Learned estimates of DFT results for materials that may not exist.

ML-r²SCAN predicts that amorphous Si86Sr11Y3 oxynitride with 19% N (remark: a learned potential made the glass) has an energy of formation per atom of -2.58 eV/atom.
ML-r²SCAN+D3 gives melt-quenched amorphous S49As28Se15Ge8 (remark: a learned potential made the glass) an energy of formation per atom of -0.09 eV/atom.
ML-r²SCAN gives melt-quenched amorphous La0.52Si0.35Ta0.13O0.92N0.59 (remark: a learned potential made the glass) an energy of formation per atom of -2.57 eV/atom.
ML-r²SCAN predicts that melt-quenched amorphous Y2O3-doped SiO2 (14.3 mol% Y2O3) (remark: a learned potential made the glass) has an energy of formation per atom of -3.12 eV/atom.
ML-r²SCAN predicts that melt-quenched amorphous Si0.74Sc0.26O0.95N0.61 (remark: a learned potential made the glass) has an energy of formation per atom of -2.30 eV/atom.
ML-r²SCAN predicts that melt-quenched amorphous Al2O3-doped SiO2 (8.7 mol% Al2O3) (remark: a learned potential made the glass) has an energy of formation per atom of -2.93 eV/atom.
ML-r²SCAN+D3 gives melt-quenched amorphous Te44Se26Si25Sb5 (remark: a learned potential made the glass) an energy of formation per atom of -0.12 eV/atom.
ML-r²SCAN gives melt-quenched amorphous La0.42Si0.34Sc0.24O1.02N0.44 (remark: a learned potential made the glass) an energy of formation per atom of -2.82 eV/atom.
ML-r²SCAN gives melt-quenched amorphous MgO-Ta2O5-SiO2-Al2O3 (28 mol% SiO2, 14.6 mol% Ta2O5 and 7.3 mol% Al2O3, balance MgO) (remark: a learned potential made the glass) an energy of formation per atom of -2.97 eV/atom.
ML-r²SCAN gives melt-quenched amorphous Al0.48Mg0.3Y0.14Ta0.08O0.85N0.38 (remark: a learned potential made the glass) an energy of formation per atom of -2.48 eV/atom.
ML-r²SCAN+D3 predicts that melt-quenched amorphous Te42Si25S14Ga10Sb9 (remark: a learned potential made the glass) has an energy of formation per atom of -0.16 eV/atom.
ML-r²SCAN gives melt-quenched amorphous Si0.62Al0.28Ta0.1O1.44N0.32 (remark: a learned potential made the glass) an energy of formation per atom of -2.56 eV/atom.
ML-r²SCAN predicts that amorphous Al60Ge25La15 oxide (remark: a learned potential made the glass) has an energy of formation per atom of -2.96 eV/atom.
ML-r²SCAN gives amorphous Si69Ta17Mg14 oxide (remark: a learned potential made the glass) an energy of formation per atom of -2.91 eV/atom.
ML-r²SCAN gives amorphous Al63Si29La8 oxide (remark: a learned potential made the glass) an energy of formation per atom of -3.12 eV/atom.
ML-r²SCAN gives amorphous Si54Y37Ti9 oxide (remark: a learned potential made the glass) an energy of formation per atom of -3.27 eV/atom.
ML-r²SCAN+D3 gives amorphous Ge41Sb6Te36Ga17 (remark: a learned potential made the glass) an energy of formation per atom of -0.06 eV/atom.
ML-r²SCAN+D3 gives melt-quenched amorphous Ge32Se31Te25Ga8As4 (remark: a learned potential made the glass) an energy of formation per atom of -0.12 eV/atom.
ML-r²SCAN+D3 predicts that amorphous Ge18As16Se66 (remark: a learned potential made the glass) has an energy of formation per atom of -0.11 eV/atom.
ML-r²SCAN predicts that melt-quenched amorphous Al2O3-SiO2-La2O3 (31.1 mol% Al2O3 and 17 mol% La2O3, balance SiO2) (remark: a learned potential made the glass) has an energy of formation per atom of -3.22 eV/atom.
ML-r²SCAN+D3 gives amorphous Sb13As14S73 (remark: a learned potential made the glass) an energy of formation per atom of -0.04 eV/atom.
ML-r²SCAN+D3 gives melt-quenched amorphous Se57As18Te10Ga9Ge6 (remark: a learned potential made the glass) an energy of formation per atom of -0.15 eV/atom.
ML-r²SCAN predicts that melt-quenched amorphous Sc0.65Si0.35O1.08N0.4 (remark: a learned potential made the glass) has an energy of formation per atom of -2.83 eV/atom.
ML-r²SCAN+D3 gives melt-quenched amorphous S69Si14Sb13Te4 (remark: a learned potential made the glass) an energy of formation per atom of -0.28 eV/atom.